Learned estimates of DFT results (not first-principles results).

We ran ML-DFT-r2SCAN on TaV5Ca2 (Im-3) and found that its longitudinal sound velocity is 4.5 km/s.
We ran ML-DFT-r2SCAN on Ba3LaSb8Ir4Pd4 (I-4m2) and found that its longitudinal sound velocity is 3.8 km/s.
We ran ML-DFT-r2SCAN on La8PtIr4 (P-6) and found that its longitudinal sound velocity is 2.9 km/s.
We ran ML-r2SCAN+rVV10 on Y2OSe2 (P4/nmm, #129) and found that its longitudinal sound velocity is 4.8 km/s.
When Er3AlN (Pm-3m, #221) is calculated with ML-DFT-r2SCAN, the longitudinal sound velocity is 4.8 km/s.
We ran ML-DFT-r2SCAN on La2IrZnGe4 (Amm2, #38) and found that its longitudinal sound velocity is 4.3 km/s.
We ran ML-DFT-r2SCAN on La5Cu4Zn (P4/mmm, #123) and found that its longitudinal sound velocity is 3.5 km/s.
We ran ML-DFT-r2SCAN on ScTiHf4Zn2 (P4/mmm, #123) and found that its longitudinal sound velocity is 4.1 km/s.
When FeZnC (Cmcm) is calculated with ML-r2SCAN+rVV10, the longitudinal sound velocity is 5.8 km/s.
We ran ML-r2SCAN+U on Mg4Mn5Ge6O20 (C2/m, #12) and found that its longitudinal sound velocity is 7.0 km/s.
We ran ML-DFT-r2SCAN on CsTa2TiAg5S7 (P-62m) and found that its longitudinal sound velocity is 3.4 km/s.
When Ca2Pr4Sb2PdO14 (P-4b2) is calculated with ML-DFT-r2SCAN, the longitudinal sound velocity is 5.9 km/s.
When Ba2Sc2Sb2Pd3F3 (R-3m, #166) is calculated with ML-DFT-r2SCAN, the longitudinal sound velocity is 4.1 km/s.
We ran ML-DFT-r2SCAN on La2In4ZnGe3 (P-4m2, #115) and found that its longitudinal sound velocity is 3.4 km/s.
When LaRh4Sb2 (P21/c, #14) is calculated with ML-DFT-r2SCAN, the longitudinal sound velocity is 4.6 km/s.
When RbTi5Se8 (C2/m, #12) is calculated with ML-DFT-r2SCAN, the longitudinal sound velocity is 4.4 km/s.
We ran ML-DFT-r2SCAN on NiIn5 (I4/mcm, #140) and found that its longitudinal sound velocity is 3.5 km/s.
We ran ML-DFT-r2SCAN on Ta3Ir2CuAl3 (P-62m, #189) and found that its longitudinal sound velocity is 5.2 km/s.
We ran ML-r2SCAN+U on SrMnMo4O11 (Pc, #7) and found that its longitudinal sound velocity is 6.3 km/s.
When Ti4Be4In2N7 (P63/mmc, #194) is calculated with ML-DFT-r2SCAN, the longitudinal sound velocity is 8.0 km/s.
We ran ML-DFT-r2SCAN on ZnAl2Te3S (P1) and found that its longitudinal sound velocity is 4.0 km/s.
We ran ML-DFT-r2SCAN on NaTl3Co4Pd2O12 (C2/m) and found that its longitudinal sound velocity is 4.4 km/s.
When Ce2Ti2O7 pyrochlore is calculated with ML-r2SCAN+U, the longitudinal sound velocity is 7.3 km/s.
When Au3AlSn (C2/m, #12) is calculated with ML-DFT-r2SCAN, the longitudinal sound velocity is 3.1 km/s.
When Sn3Ge3Se8 (Cmmm, #65) is calculated with ML-r2SCAN+rVV10, the longitudinal sound velocity is 3.2 km/s.
We ran ML-DFT-r2SCAN on RhGa2Al (Cmcm, #63) and found that its longitudinal sound velocity is 5.0 km/s.
We ran ML-r2SCAN+rVV10 on C8H12SrN10O2 (Cc, #9) and found that its longitudinal sound velocity is 4.4 km/s.
When Pt2Cu (P2/m, #10) is calculated with ML-DFT-r2SCAN, the longitudinal sound velocity is 4.4 km/s.
When La2RuCu (Amm2, #38) is calculated with ML-DFT-r2SCAN, the longitudinal sound velocity is 3.3 km/s.
When TiTaCo6 (P-6m2) is calculated with ML-DFT-r2SCAN, the longitudinal sound velocity is 5.5 km/s.
We ran ML-DFT-r2SCAN on Cu2MnSnO4 (I-42m) and found that its longitudinal sound velocity is 4.9 km/s.
When TaNi2La3 (P21/m, #11) is calculated with ML-r2SCAN+rVV10, the longitudinal sound velocity is 3.1 km/s.